Within ML-DFT (r2SCAN), an isolated Ta impurity in α-aluminum is found to have a heat of solution from its element of -0.74 eV. Within ML-r²SCAN+rVV10, (ZnO)$_{0.73}$(HfO$_{2}$)$_{0.27}$ glass (remark: a learned potential made the glass) is found to have a formation energy of -2.29 eV/atom. Within ML-r²SCAN+rVV10, Bi3GaTe6 (R3m) is found to have a shear modulus of 14.9 GPa. Within ML-DFT (r2SCAN), RuTa/a-HfO$_{2}$ (remark: a learned potential made the glass) is found to have a unrelaxed work of separation of 3.06 J/m².